These calculated values have been blurred a little, so none is exact.

With exchange and correlation described by approximate r2SCAN+rVV10 with HSE06 band edges, the conduction offset (film less substrate) for a P-4m2 InGaAs$_2$(001) [zincblende (100)]/Fm-3m MgS(100) junction is -1.10 eV.
For the InAsP (P content 62.5%)/InAs heterojunction (substrate: InAs(001)), approximate HSE06 + spin-orbit coupling gives the electron barrier from the first layer into the second as about -0.03 eV.
The approximate PBE0 functional places the binding energy (positive if they attract) (Ba_Hf(-2) + C_O(-2) → Ba_Hf–C_O(-4)) for Ba on Hf's site next to C on O's site in monoclinic HfO2 (P21/c) at -1.40 eV.
Our approximate HSE06 estimate of the binding energy (positive if they attract) (Fermi level at the valence band's top) for Al on Ga's site next to interstitial Li in wurtzite GaN (P63mc) is 0.53 eV.
The approximate HSE06 prediction for the segregation energy (from the interior of GaAs) of Ge replacing Al or Ga at the interface of AlAs grown on GaAs(001) (1.56×10¹⁴ per cm²) is about -0.1 eV.
The table lists the approximate r2SCAN+rVV10 with HSE06 band edges valence offset (film less substrate) for a P4$_2$/mnm SnO$_2$(100)/Fm-3m TbN(100) junction (remark: 4f levels left out) as -3.09 eV.
With exchange and correlation described by approximate r2SCAN, the transition level above valence band (0/-2) for the H interstitial adjacent to B replacing C in 4H-SiC is 2.15 eV.
Note that the approximate HSE06 binding energy (positive if they attract) (between neutral defects) for C on O's site next to Zn on Ga's site in beta-Ga2O3 (C2/m) is about 1.4 eV.
Density functional theory with approximate HSE06 + spin-orbit coupling puts the shift of the electron barrier for the B-on-Si defect in atomic layer 3 (site 4, next to 4 Si atoms) of the Si/amorphous Ti$_{0.33}$Si$_{0.67}$ junction, sample 4 at about 0.85 eV.
Question: For Pb in W at 650 K, what is the segregation energy at the deepest site in approximate r2SCAN? Answer: -2.57 eV.
According to approximate r2SCAN, the lowest energy found relative to the nearest pair (charge +3, 4.3 Å apart) for a missing O atom adjacent to Zr replacing In in bixbyite In$_2$O$_3$ equals about -0.4 eV.
Approximate HSE06 puts the binding energy (positive if they attract) (between neutral defects) for a missing As atom adjacent to C replacing As in B3 AlAs at about 2.10 eV.
What does approximate r2SCAN give for the partition energy (inside In0.5Ga0.5As less inside InP) of In$_{0.5}$Ga$_{0.5}$As on InP(001) with H incorporated interstitially at the interface (1.43×10¹⁴ per cm²)? about -0.16 eV.
We report the approximate r2SCAN+rVV10 with HSE06 band edges electron barrier for R-3m Y2C(0001) on R-3c Al2O3(0001) (remark: this method failed a lab check: a barrier's change between two metals on one substrate) as about 2.7 eV.
As for diffusion of the F$_{O}$-V$_{O}$ complex in wurtzite ZnO (q=+3) (remark: The guest and the vacancy have formal charges of one sign, so they may repel, and be kept together only by the definition; The lowest form's or the saddle's largest moves, in the smaller cell and then in HSE06, add up to over 0.8 Å, so HSE06's value is less sure), the migration barrier (within the (0 0 1) plane) with approximate r2SCAN comes out at 1.21 eV.
With approximate HSE06, the binding energy (positive if they attract) (Fermi level at the valence band's top) for N replacing O adjacent to Ga replacing Sn in alpha-SnO (P4/nmm) is about 0.4 eV.
Estimated binding energy (positive if they attract) (Fermi level at mid-gap) for a substitutional Sn dopant adjacent to a substitutional Si dopant in alpha-Ge (approximate HSE06): 0.02 eV.
